ML-r2SCAN predicts that Ir2RhTe [P4/mmm] has a daylight through a 10 nm film of 11 %.